ML-r2SCAN gives ordered GaTe0.75S0.25 (#160) an effective mass of holes of 0.34 m_0. ML-RPBE predicts that a (001) slab of SmMn2Nb4Ge5Bi5Mo (#8) has a ΔE_N (RPBE) of 0.02 eV. ML-r2SCAN+U predicts that the magnesium gallium iron oxide MgGa6Fe4O15 (#5) has a ΔH_f of -2.05 eV/atom. ML-r2SCAN+U+rVV10 gives a (110) slab of copper oxide Cu3O4 (#65) a surface energy γ of 0.73 J/m^2. ML-r2SCAN gives crystalline IrMo on amorphous Al2O3 (remark: a learned potential made the glass; this method failed a lab check) a gate electrode EWF of 4.77 eV. ML-r2SCAN gives a (001) slab of Ba2MgSi2O7 (#113) (from the bulk band edges) an ionisation energy of 3.13 eV. ML-r2SCAN predicts that the barium lanthanum copper oxide BaLa2CuO5 (#147) has an effective mass of holes of 4.9 m_0. ML-r2SCAN gives the thallium cobalt rhodium oxide TlCoRhO4 (#11) an estimated band gap of 0.00 eV. ML-r2SCAN+rVV10 with HSE06 band edges gives nickel(001) on a barium oxide (001) (rock salt structure) substrate a barrier height Φ_Bn of 1.14 eV. ML-r2SCAN predicts that Ba3CaAl3Ag4Ge (Fmmm) has a B_0 of 41.1 GPa. ML-r2SCAN+rVV10 with HSE06 band edges predicts that ML α-In2Se3 (octahedral indium down) in contact with iridium oxide (110) (remark: this method failed a lab check) has a barrier height Φ_Bn of 0.13 eV. ML-r2SCAN+D3 gives glassy Se74Sb15As11 (remark: a learned potential made the glass) a formation energy E_f of -0.02 eV/atom. ML-r2SCAN+rVV10 predicts that a film of fcc platinum(100) on wurtzite-derived Zn2PN3(100) (remark: this method failed a lab check) has an interfacial work of separation of 2.24 J/m^2. ML-r2SCAN gives glassy SiO2-Y2O3 (molar ratio 93:7) (remark: a learned potential made the glass) an estimated band gap including tail states of 4.94 eV. ML-HSE06 gives the point defect O(i) in Ag2VO2(PO4) (#2) (remark: further charges may be stable) a (1+/0) level relative to the valence band maximum of 0.55 eV. ML-r2SCAN predicts that K3NbS4 (Fdd2) has an estimated band gap of 2.72 eV.